Output of a DFT surrogate for materials that may not exist:

When Zr₄AgAu₃ in P4mm is calculated with ML-r2SCAN, the unscreened plasma energy of free electrons is 4.05 eV.